# A fitted model's guesses for real and hypothetical materials (not calculations)

Calculations on Sn8Ga3AlTa4 (space group P-3m1) with ML-r2SCAN meta-GGA yield a lowest principal unscreened plasma frequency of 2.59 eV.
Calculations on Zn6Co6Zr (space group Immm) with ML-r2SCAN meta-GGA yield a spin polarization P of the electric current of 63 %.